Estimates for ideal, clean interfaces

F-43m ScPdSb(100)/F-43m BN(111)A | estimated r2SCAN+rVV10 | work of separation per unit area 2.08 J m⁻²
Pm-3m RuAl(100)/P4/mbm Mo3B2(100) | estimated r2SCAN+rVV10 | work of separation per unit area 5.72 J m⁻²
P6_3mc GaN(11-20)/Pm-3m Rb3AuO(110) | estimated r2SCAN+rVV10 | work of separation per unit area 0.62 J m⁻²
Fm-3m TbN(100)/C2/m Y2Si2O7(010) | estimated r2SCAN+rVV10 | work of separation per unit area 1.34 J m⁻²
Zn(0001)/RuB2(210) (ruthenium diboride structure) stack | estimated r2SCAN+rVV10 (remark: this method has passed no lab check, and failed one on pairs that react) | interface separation energy 2.27 J m⁻²
Fm-3m Cu(111)/Pnma ZrPtGe(001) | estimated r2SCAN+rVV10 | work of separation per unit area 3.11 J m⁻²
R-3m PdCoO2(01-12) on Fm-3m ZrO2(111) | estimated r2SCAN+rVV10 (remark: this method failed a lab check: work of separation) | work of separation per unit area 1.72 J m⁻²
R-3m AgInO2(01-12)/R-3 Y6WO12(01-12) | estimated r2SCAN+rVV10 | work of separation per unit area 1.11 J m⁻²
I-42d CuInSe2(101) on P42/mnm GeO2(110) | estimated r2SCAN+rVV10 | work of separation per unit area 0.89 J m⁻²
I4/mmm Ba3In2O6(001)/I-43m Li3NbO4(100) | estimated r2SCAN+rVV10 | work of separation per unit area 0.99 J m⁻²
Ibam Ti6Ge5(010)/Pm-3m Ba3SnO(100) | estimated r2SCAN+rVV10 | work of separation per unit area 1.67 J m⁻²
Im-3m Fe(110) on Ibam Ti6Ge5(010) | estimated r2SCAN+rVV10 | work of separation per unit area 3.88 J m⁻²
Ni(001) on MoSi2(001) (molybdenum disilicide structure) | estimated r2SCAN+rVV10 (remark: this method has passed no lab check, and failed one on pairs that react) | interface separation energy 4.94 J m⁻²
Ta(110)/KBr(001) (rock salt structure) stack | estimated r2SCAN+rVV10 (remark: this method failed a lab check: a work of adhesion's change between two substrates) | interface separation energy 0.48 J m⁻²
P6/mmm SrPd5(11-21) on P63/mmc Zr2InN(0001) | estimated r2SCAN+rVV10 | work of separation per unit area 4.14 J m⁻²
P63mc ZnO(0001)A on Cmcm BaPdS2(110) | estimated r2SCAN+rVV10 | work of separation per unit area 1.17 J m⁻²
P63/mcm Sc5Si3(10-10) on Pm-3m Ni3Si(110) | estimated r2SCAN+rVV10 | work of separation per unit area 4.27 J m⁻²
Im-3m Ta(100) on Pm-3m YbIn(100) | estimated r2SCAN+rVV10 | work of separation per unit area 3.09 J m⁻²
P6_3/mmc TaS2(0001)/P2_1/m TiS3(001) | estimated r2SCAN+rVV10 (remark: this method failed a lab check: work of separation) | work of separation per unit area 0.33 J m⁻²
I4_1/amd YVO4(100)/R3m Sb2TeSe2(0001) | estimated r2SCAN+rVV10 | work of separation per unit area 0.32 J m⁻²
Ga(010) on AlF3(01−12) (rhombohedral trifluoride structure) | estimated r2SCAN+rVV10 (remark: this method failed a lab check: a work of adhesion's change between two substrates) | interface separation energy 0.33 J m⁻²
P63/mmc WS2(0001) on Pnma BaCO3(001) | estimated r2SCAN+rVV10 | work of separation per unit area 0.28 J m⁻²
Cmcm ZrSi2(021)/Cmcm HfGe2(021) | estimated r2SCAN+rVV10 | work of separation per unit area 3.03 J m⁻²
Pm-3m Sc3InN(110)/F-43m DyNiSb(110) | estimated r2SCAN+rVV10 (remark: this method failed a lab check: work of separation) | work of separation per unit area 2.35 J m⁻²
P6_3/mmc Tc(0001)/R-3c TeO3(0001) | estimated r2SCAN+rVV10 (remark: this method failed a lab check: work of separation) | work of separation per unit area 5.49 J m⁻²
Pnnm CaCl2(010)/I-42m Cu2ZnSiTe4(110) | estimated r2SCAN+rVV10 | work of separation per unit area 0.44 J m⁻²
Pnma HfSi(210)/Fd-3m C(100) | estimated r2SCAN+rVV10 (remark: this method failed a lab check: work of separation) | work of separation per unit area 2.98 J m⁻²
P-3m1 La2O3(0001)/R-3m RbSmS2(11-20) | estimated r2SCAN+rVV10 | work of separation per unit area 0.89 J m⁻²
P2_13 PtAl(110)/P2/c MgWO4(010) | estimated r2SCAN+rVV10 (remark: this method failed a lab check: work of separation) | work of separation per unit area 1.23 J m⁻²
R-3m AgScO2(0001)/P6_3/mmc Al5C3N(0001) | estimated r2SCAN+rVV10 | work of separation per unit area 1.62 J m⁻²
In(101)/BN(110) (zinc blende structure) stack | estimated r2SCAN+rVV10 (remark: this method failed its lab check) | interface separation energy 0.64 J m⁻²
Ni(111) on Ni2Si(101) (Co2Si structure) | estimated r2SCAN+rVV10 (remark: this method has passed no lab check, and failed one on pairs that react) | interface separation energy 4.28 J m⁻²